Estimated by a model fitted to DFT

At the ML-estimated r²SCAN+rVV10 level, dicobalt boride (110)/TiTc(100) shows a work of separation of 4.83 J/m².
According to ML-estimated r²SCAN+rVV10, scheelite-type barium tungstate (001) with an aluminum(001) overlayer (remark: this method failed a lab check: a work of adhesion's change between two substrates) has a work of separation of 0.64 J/m².
According to ML-estimated r²SCAN+rVV10, HoRh(111)/Mo3B2(110) has a work of separation of 4.32 J/m².
At the ML-estimated r²SCAN+rVV10 level, hafnium trisulfide (001)/titanium nickel tin (110) shows a work of separation of 1.49 J/m².
At the ML-estimated r²SCAN+rVV10 level, platinum manganese (110)/praseodymium oxytelluride (103) (remark: this method failed a lab check: work of separation) shows a work of separation of 1.55 J/m².
At the ML-estimated r²SCAN+rVV10 level, P63mc MoN(10-11) on Pnma Ir3Si4(100) shows a work of separation of 3.32 J/m².
According to ML-estimated r²SCAN+rVV10, R-3m B13C2(0001) on P-3m1 Ti2O(01-11) has a work of separation of 3.79 J/m².
At the ML-estimated r²SCAN+rVV10 level, P4/mmm FePt(100) on I41/amd YSi2(103) shows a work of separation of 3.5 J/m².